Task: estimate the ML-DD-RSH-CAM result for a vanadium monovacancy in V₂Rh₂BiAs (#6) (remark: further charges may be stable).
Answer: transition level above valence band (0/-1) 0.41 eV

Q: What does ML-r2SCAN+rVV10 give for amorphous lanthanum zirconium tin oxide (La₀.₅₅Zr₀.₂₇Sn₀.₁₈O₁.₇₂₅) (remark: a learned potential made the glass)?
A: The density is 6.06 g/cm³.